At the ML-r2SCAN level, a (1 1 0)-oriented surface of yttrium oxycarbonate (Y2O2(CO3)) (Cmcm) shows a surface energy per unit area of 0.77 J m⁻². At the ML-r2SCAN0 level, Ga4SnTe4 (Pa-3) (remark: without LO-TO splitting) shows a highest phonon wavenumber at q = 0 (without LO–TO splitting) of 241 cm⁻¹. At the ML-r2SCAN+rVV10 level, amorphous Si23Ag17Ti12Te48 (remark: a learned potential made the glass) shows a Young's modulus E of 36.5 GPa. At the ML-r2SCAN+rVV10 level, tetragonal ZrO2(100) covered by hexagonal BeO(0001)A (remark: this method failed a lab check) shows a work of separation of 2.18 J m⁻². At the ML-r2SCAN+D4 level, HfSiTe4 (0 1 0) (Cmc21) shows an ionization potential (IP) of 4.77 eV. According to ML-HSE06 with spin–orbit coupling, the MgZnO (25% Mg)/CdZnO (6.25% Cd) interface grown on AlN(0001) (remark: this method failed a lab check) has a valence band offset E_v(Mg0.25Zn0.75O) − E_v(Cd0.0625Zn0.9375O) of -0.28 eV. According to ML-r2SCAN, Bi31O48Ru (R3) has a conduction-band effective mass of 4.0 m_e. At the ML-r2SCAN level, the NbRu–amorphous HfO2 interface, with 2 O/nm² at the interface (remark: a learned potential made the glass) shows a rigid work of separation of 3.19 J m⁻².